Estimates, from a fitted model

Table. ML-estimated highest phonon frequency [cm⁻¹].
Hf$_{0.736}$Tl$_{0.184}$Se: 226
CsBr$_2$Cl$_5$: 397
VH$_5$: 2162
Fe$_3$Te$_4$: 239
SrLaCaIrO$_6$: 698
Tb0.95Y0.05Sb: 158
Pb0.26Sn0.74Te: 40.4
Co$_2$LiBrO$_6$: 830
PrIrSi$_3$: 422
SmGaO$_3$: 684
Ca$_4$Te$_6$O$_{19}$: 779
KAuN$_2$ [P4/mmm, #123]: 1485
BaCu$_3$Ru$_4$O$_{12}$: 645
ErHWO$_5$: 1890
Na2La2Zr3O10: 769
Ca0.3Ba0.7Cl2O2: 848
MnW3O: 453
Fe$_{0.2182}$Mn$_{0.8728}$Al$_{1.908}$O$_4$: 789
Nd$_2$SnO$_5$: 691
K$_3$Bi$_2$Br$_9$: 190
KAsC$_2$ [P4/mmm, #123]: 1731
MnTiO$_4$: 778
La$_4$As$_9$Rh$_8$: 246
NbIO5: 937
HoB2C: 1381
Rb$_6$Sb$_4$O$_9$: 694
Sr$_2$HoTaO$_6$: 808
FeTaF$_8$: 767
SbInNi2S6: 380
Ba$_2$CeNi$_{10}$As$_6$: 279
Na$_7$GaH$_8$N$_6$: 2700
Sn$_3$AsO$_4$F$_3$ [R3, #146]: 848